Rough figures, taken from calculations and perturbed at random.

For a system consisting of a F atom occupying an O lattice site adjacent to an O vacancy (F_O–V_O) in cubic Y2O3 (#206), the approximate r2SCAN association energy (isolated defects minus complex) for (F_O–V_O)²⁻ formed from F_O¹⁻ + V_O¹⁻ is 0.23 eV.
At the approximate HSE06 level, the association energy (isolated defects minus complex) for (O_N–V_N)²⁺ formed from O_N¹⁺ + V_N¹⁺ for O on N's site next to a vacancy of N in h-BN (P63/mmc) (remark: O_N–v_N can rearrange into a lower defect) is -1.39 eV.
What does approximate HSE06 give for the association energy (isolated defects minus complex) for Fermi energy at the valence band edge of a Ca atom occupying a La lattice site adjacent to a Hf atom occupying an Al lattice site (Ca_La–Hf_Al) in rhombohedral LaAlO3 (#167)? 0.12 eV.
Applied to C on O's site next to interstitial H in alpha-quartz SiO2 (P3221), approximate HSE06 gives the association energy (isolated defects minus complex) for (C_O–H_i)¹⁻ formed from C_O⁰ + H_i¹⁻ as 4.3 eV.
With exchange and correlation described by approximate HSE06, the association energy (isolated defects minus complex) for Fermi energy at the conduction band edge for the divacancy (V_Si–V_Si) in Si (remark: the host may rearrange around v_Si(-2)) is about 1.58 eV.
Modelling B on Si's site next to Ti on Hf's site in HfSiO4 (I41/amd) with approximate PBE0, one finds that the association energy (isolated defects minus complex) for (B_Si–Ti_Hf)³⁻ formed from B_Si¹⁻ + Ti_Hf²⁻ is about -0.7 eV.
